Predictions of a model fitted to DFT for possibly hypothetical materials (not simulated directly).

formula; space group; system; theory; remark; result
β-Al0.5Ga1.5O3/β-Al0.75In0.25GaO3 on β-Al1.25In0.5Ga0.25O3(−201); -; -; an ML model of a dielectric-dependent hybrid + spin-orbit coupling; this method failed a lab check; barrier height for electrons going from β-Al0.5Ga1.5O3 to β-Al0.75In0.25GaO3 0.22 eV
amorphous HfO2/crystalline Hf3Sc interface; -; -; ML-DFT (r2SCAN); "a learned potential made the glass; this method failed a lab check"; effective metal work function 3.50 eV
CuAlS2; P-4m2; Mg on Al's site; ML-hybrid DFT (HSE06); further charges may be stable; (0/-) thermodynamic transition level above the valence band edge 0.16 eV
Zn2Si2As3P; C2; Li on Zn's site, in the growth that favours it most; ML-r²SCAN with HSE06 band edges; further charges may be stable; formation energy with the Fermi level at midgap 0.18 eV
TiCuSi; P4/nmm; -; ML-DFT (r2SCAN); -; predicted band gap Eg 0.00 eV
Ba5ScSe6; C2/m; -; ML-r²SCAN+rVV10; -; shear modulus 25.6 GPa
B4As3P; I-42m; -; ML-DFT (r2SCAN); without LO-TO splitting; highest Γ-point phonon frequency 765 cm^-1
amorphous La94Al6 oxide; -; -; ML-DFT (r2SCAN); a learned potential made the glass; static relative permittivity 26.0
glassy In-Zn-Al-O (cation ratio In:Zn:Al = 42:29:29); -; -; ML-r²SCAN+rVV10; a learned potential made the glass; Young's modulus (Y) 109 GPa
NiMnO3(10-11); R-3m; from the bulk band edges; ML-hybrid DFT (HSE06); -; valence band maximum below the vacuum level 7.23 eV
CaAl2Ce2O7(OH)2·H2O; Pna2_1; -; ML-DFT (r2SCAN); -; effective mass of a hole (m*h) 3.5 m0
PdRh2Si9; P6/mmm; -; ML-DFT (r2SCAN); -; free-carrier plasma frequency 4.33 eV
LaCuBSe3; P6_3/m; -; ML-hybrid DFT (HSE06); -; static εr 12.1
CsRb3K2Bi2; P4mm; -; ML-DFT (r2SCAN); -; ion-clamped dielectric constant (r²SCAN) 6.65
tin dioxide (SnO2); P2_1/c; In(Sn) center; ML-DFT (r2SCAN); further charges may be stable; (0/-) thermodynamic transition level above the valence band edge 0.84 eV
Ca5Si2N6; P2_12_12_1; Si(i) center; ML-DD-RSH-CAM; further charges may be stable; (+/0) thermodynamic transition level above the valence band edge 2.54 eV
C5H3N3OS; C2/c; -; ML-r²SCAN+rVV10; -; heat of formation 0.02 eV atom⁻¹
Tb(SeO3)Br; Pnma; -; ML-hybrid DFT (HSE06); 4f levels left out; predicted band gap Eg 5.53 eV
BaMg2(AsO4)2; R-3; neutral Vac(As) center, As-rich conditions; ML-r²SCAN+U; -; defect formation energy 9.47 eV
Cd(0001) on SiO2(100) (rutile structure); -; -; ML-r²SCAN+rVV10 with HSE06 band edges; -; barrier height ΦBn 1.68 eV
amorphous SiO2/PtTa interface; -; -; ML-DFT (r2SCAN); a learned potential made the glass; unrelaxed Wad 1.35 J m⁻²
rhenium triiodide (ReI3); P2_1/m; O(I) center; ML-hybrid DFT (HSE06); further charges may be stable; (0/-) thermodynamic transition level above the valence band edge 0.97 eV
ReGeF6; R-3; -; ML-r²SCAN+U; -; heat of formation -2.24 eV atom⁻¹
glassy Ta-B-O (cation ratio Ta:B = 96:4); -; -; ML-r²SCAN+rVV10; a learned potential made the glass; Young's modulus (Y) 91 GPa
Cu(111) on top of fluorite-type ThO2(110); -; -; ML-r²SCAN+rVV10; this method failed a lab check; work of separation 0.94 J m⁻²
Nd2AlO3(100); Immm; -; ML-DFT (r2SCAN); -; surface formation energy 1.15 J m⁻²
TiRu2O6; Pbcn; -; ML-DFT (r2SCAN); -; predicted band gap Eg 0.05 eV
ordered Ga0.875In0.125As; F-43m; As(In) center; ML-DD-RSH-CAM; further charges may be stable; (+/0) thermodynamic transition level above the valence band edge 0.93 eV
amorphous Al2O3/crystalline NbRu interface, with 2 O/nm² at the interface; -; -; ML-DFT (r2SCAN); "a learned potential made the glass; this method failed a lab check"; effective metal work function 4.36 eV
C6H9Cl3N2O5Ge; P-1; -; ML-r²SCAN+rVV10; -; electron effective mass 6.6 m0
NaHf2N3; Cmcm; Sb on N's site; ML-hybrid DFT (HSE06); further charges may be stable; (+/0) thermodynamic transition level above the valence band edge 1.00 eV
Mn6FeSb(110); Pm-3; -; ML-DFT (r2SCAN); -; work function 3.88 eV